Surrogate-model predictions for materials that may not exist (not first-principles results).

At the ML-DFT-r2SCAN level, trigonal Zn₃La₂ (P3̄m1, #164) shows a compression modulus of 50 GPa. At the ML-r²SCAN+rVV10 level, amorphous As–Sb–Te (46 at.% As, 4 at.% Sb and 50 at.% Te) (remark: a learned potential made the glass) shows a formation energy of 0.1 eV per atom. At the ML-r²SCAN with hybrid band edges level, the amorphous Ta₀.₉Ga₀.₁O₂.₄/GaN heterojunction (remark: a learned potential made the glass; this method failed a lab check) shows an electron injection barrier of 1.3 eV. According to ML-DFT-r2SCAN, amorphous Nb33Te30Sb6Se31 (remark: a learned potential made the glass) has a static relative permittivity εr of 20.